Estimated by a model fitted to DFT

| compound | method | remark | ideal work of separation [J/m²] |
|---|---|---|---|
| Ti$_3$Ge(110) [I-4] on top of WC(11-20) [P-6m2] | surrogate r2SCAN+rVV10 | - | 4.45 |
| Ni$_3$C(11-23) [R-3c] on top of YbIn(100) [Pm-3m] | surrogate r2SCAN+rVV10 | - | 3.04 |
| AlN(0001)B [P6$_3$mc] on top of Ba$_3$Nb$_2$O$_8$(0001) [R-3m] | surrogate r2SCAN+rVV10 | - | 2.11 |
| LuIr$_2$(100) [Fd-3m] on top of LaNi$_2$(100) [Fd-3m] | surrogate r2SCAN+rVV10 | - | 4.53 |
| Sn(101) [I4$_1$/amd] on top of YCu$_5$(0001) [P6/mmm] | surrogate r2SCAN+rVV10 | - | 2.3 |
| film of Ru2Si(010) (Pnma) on lanthanum chromite (001) (Pnma) | surrogate r2SCAN+rVV10 | this method failed a lab check: work of separation | 2.21 |
| AgI(110) [F-43m] on top of ZnSb$_2$O$_6$(100) [P4$_2$/mnm] | surrogate r2SCAN+rVV10 | - | 0.45 |
| GaN(111)B [F-43m] on top of Rb$_2$Se(111) [Fm-3m] | surrogate r2SCAN+rVV10 | - | 1.2 |